ML-r2SCAN gives the a-SiO2–LuMg interface (remark: a learned potential made the glass) an unrelaxed work of separation of 2.5 J/m2. ML-r2SCAN+U predicts that GeIrO6V (space group P42nm) has a formation energy from the elements of -1.8 eV/atom.